ML estimates for known or invented materials (not simulated directly):

With ML-r²SCAN+rVV10, we obtain for the (100) surface of CdZn3Te4 (P-43m) an ionization potential of 5.37 eV.

With ML-DFT-r2SCAN, we obtain for AlLi₃Ta₄ (Im3̄m, #229) a formation energy of 0.15 eV/atom.

With ML-DFT-r2SCAN, we obtain for Sb in W at 450 K a grain boundary segregation free energy of -1.84 eV.

Calculations on a dilute Sn solute in Rh (Fm-3m) with ML-DFT-r2SCAN yield a solution enthalpy referenced to the pure solute element of -0.70 eV.